Machine-learning estimates, not calculations

- β-Si₃N₄, manganese interstitial next to silicon-site zirconium: estimated HSE06 binding energy (energy released on pairing) for Zr_{Si}⁰ + Mnᵢ²⁺ ⇌ (Zr_{Si}–Mnᵢ)²⁺ 0.47 eV
- BN [F-43m], Mg on B's site next to Mn on B's site: surrogate HSE06 binding energy (energy released on pairing) for n-type limit, EF = Ec -0.59 eV
- theta-Al₂O₃, aluminum-site vacancy next to aluminum-site calcium: ML-predicted HSE06 binding energy (energy released on pairing) for neutral pair from neutral constituents 1.5 eV
- AlN, iron interstitial next to aluminum-site tin: ML-predicted HSE06 binding energy (energy released on pairing) for neutral pair from neutral constituents 0.71 eV
- monoclinic ZrO₂ [P2₁/c], lithium interstitial next to zirconium-site tantalum: ML-HSE06 binding energy (energy released on pairing) for Ta_{Zr}⁰ + Liᵢ¹⁺ ⇌ (Ta_{Zr}–Liᵢ)¹⁺ 0.14 eV
- ZnTe [F-43m], F on Te's site next to Zr on Zn's site: surrogate HSE06 binding energy (energy released on pairing) for p-type limit, EF = Ev -0.26 eV
- 2H-WS₂, tungsten-site scandium next to tungsten-site germanium: surrogate HSE06 binding energy (energy released on pairing) for neutral pair from neutral constituents 0.14 eV
- diamond (C), beryllium interstitial next to nitrogen on a lattice site: ML-predicted HSE06 binding energy (energy released on pairing) for N_{C}¹⁻ + Beᵢ⁰ ⇌ (N_{C}–Beᵢ)¹⁻ 2.48 eV
- cubic ZnS, zinc-site tantalum next to zinc-site sodium: estimated HSE06 binding energy (energy released on pairing) for Na_{Zn}¹⁻ + Ta_{Zn}¹⁺ ⇌ (Na_{Zn}–Ta_{Zn})⁰ 0.51 eV
- cubic In₂O₃, oxygen-site vacancy next to indium-site beryllium: ML-estimated HSE06 binding energy (energy released on pairing) for Be_{In}⁰ + V_{O}²⁺ ⇌ (Be_{In}–V_{O})²⁺ 1.12 eV
- HfZrO4 [Pc], Zn on Zr's site next to interstitial Co, an ordered alloy: ML-HSE06 binding energy (energy released on pairing) for Zn_{Zr}²⁻ + Coᵢ³⁺ ⇌ (Zn_{Zr}–Coᵢ)¹⁺ 2.16 eV
- 4H-SiC, oxygen interstitial next to silicon-site scandium: ML-estimated HSE06 binding energy (energy released on pairing) for Sc_{Si}¹⁻ + Oᵢ⁰ ⇌ (Sc_{Si}–Oᵢ)¹⁻ 0.73 eV
- ZnO, sodium interstitial next to zinc-site calcium: ML-HSE06 binding energy (energy released on pairing) for Ca_{Zn}⁰ + Naᵢ¹⁺ ⇌ (Ca_{Zn}–Naᵢ)¹⁺ 0.06 eV
- α-BeO, beryllium-site magnesium next to oxygen-site carbon: ML-estimated HSE06 binding energy (energy released on pairing) for C_{O}¹⁺ + Mg_{Be}⁰ ⇌ (C_{O}–Mg_{Be})¹⁺ 0.81 eV
- zinc-blende GaAs [F-43m], Ta on Ga's site next to Te on As's site: ML-predicted HSE06 binding energy (energy released on pairing) for Ta_{Ga}²⁺ + Te_{As}¹⁺ ⇌ (Ta_{Ga}–Te_{As})³⁺ -0.75 eV
- InP, hydrogen interstitial next to the fluorine interstitial: ML-estimated HSE06 binding energy (energy released on pairing) for n-type limit, EF = Ec 0.87 eV
- rutile SnO2 [P42/mnm], Mg on Sn's site next to a vacancy of O: estimated HSE06 binding energy (energy released on pairing) for neutral pair from neutral constituents 5.06 eV
- diamond cubic Si [Fd-3m], Pt on Si's site next to Ti on Si's site: estimated HSE06 binding energy (energy released on pairing) for Pt_{Si}¹⁻ + Ti_{Si}⁰ ⇌ (Pt_{Si}–Ti_{Si})¹⁻ 0.52 eV
- monoclinic Ga₂O₃, gallium-site tantalum next to oxygen-site silicon: ML-HSE06 binding energy (energy released on pairing) for Si_{O}²⁺ + Ta_{Ga}²⁺ ⇌ (Si_{O}–Ta_{Ga})⁴⁺ -1.04 eV
- α-SnO, native tin interstitial next to tin-site arsenic: ML-estimated HSE06 binding energy (energy released on pairing) for As_{Sn}¹⁻ + Snᵢ²⁺ ⇌ (As_{Sn}–Snᵢ)¹⁺ 1.51 eV
- rhombohedral LaAlO3 [R-3c], Ge on La's site next to W on Al's site: estimated HSE06 binding energy (energy released on pairing) for n-type limit, EF = Ec 0.88 eV
- A-La₂O₃, lanthanum-site lithium next to oxygen-site chlorine: surrogate HSE06 binding energy (energy released on pairing) for Cl_{O}³⁺ + Li_{La}⁰ ⇌ (Cl_{O}–Li_{La})³⁺ 1.9 eV
- ceria (CeO₂) [Fm-3m], chromium interstitial next to the cobalt interstitial: ML-HSE06 binding energy (energy released on pairing) for Coᵢ⁰ + Crᵢ⁰ ⇌ (Coᵢ–Crᵢ)⁰ 0.73 eV
- zinc blende SiGe [F-43m], lithium interstitial next to silicon-site gallium, ordered arrangement of the alloy atoms: ML-HSE06 binding energy (energy released on pairing) for Ga_{Si}¹⁻ + Liᵢ¹⁺ ⇌ (Ga_{Si}–Liᵢ)⁰ 0.43 eV